Predictions of a model fitted to DFT (not first-principles results)

Formula & Symmetry & System & Functional & Remark & Result \\
\hline
ScGaRh2 & P4/mmm & - & ML-DFT (r2SCAN) & - & least unscreened plasma energy over polarisations 2.85 eV \\
Mg4S3Al2 & C2/m & - & ML-DFT (r2SCAN) & - & bulk over shear modulus 1.87 \\
Cs3Tl2Br9 & P42/n & - & ML-r2SCAN with spin–orbit coupling & - & valence spin splitting coefficient α 0.0000 eV Å \\
PdCuGa2 & I-4m2 & - & ML-DFT (r2SCAN) & - & magnetic moment 0.000 μB per atom \\
Ba2AuSc & Amm2 & - & ML-DFT (r2SCAN) & - & transverse sound speed 1.24 km/s \\
RaS & Fm-3m & Ra vacancy, in the growth that favours it most & ML-r2SCAN with HSE06 band edges & further charges may be stable & formation energy with Fermi level at valence band top (charge -1) 3.48 eV \\
Zr7ZnFeSb2As2 & C2/m & - & ML-DFT (r2SCAN) & - & mean phonon frequency 158 cm-1 \\
non-crystalline MgAlOxNy (Mg:Al = 60:40, O:N = 66:34) & - & - & ML-r2SCAN+rVV10 & a learned potential made the glass & mean coordination of the cations 4.33 \\